Machine-learning estimates, not calculations

Calculations on As₂Te₃(201) with a Ta₂AlC(0001) overlayer with ML-predicted r²SCAN+rVV10 (remark: this method failed a lab check: work of separation) yield an ideal work of separation of 3.1 J/m².

Calculations on Pm-3m LaSn3(110) on P42/mnm TaO2(100) with ML-predicted r²SCAN+rVV10 yield an ideal work of separation of 1.1 J/m².

With ML-predicted r²SCAN+rVV10, we obtain for FeAl₆(001) with a Nb₃Sn(111) overlayer an ideal work of separation of 4 J/m².

Calculations on Fm-3m PtIn2(110) on Pm-3m Ca3PN(110) with ML-predicted r²SCAN+rVV10 (remark: this method failed a lab check: work of separation) yield an ideal work of separation of 1.5 J/m².